Properties predicted by machine learning for known or invented materials (not calculations):

With ML-r²SCAN, we obtain for PdIr9Ti2 (space group P4/mmm, No. 123) a lowest of the three principal unscreened plasma energies of 4.10 eV.
Calculations on SnNi3Ba4As3F9 (space group C2, No. 5) with ML-r²SCAN yield a highest phonon frequency ω_max of 460 1/cm.